Learned estimates of DFT results for known or invented materials

- Rh2Sn–O-terminated diamond(111) interface: ML-r²SCAN interface energy E_int -1.36 J/m^2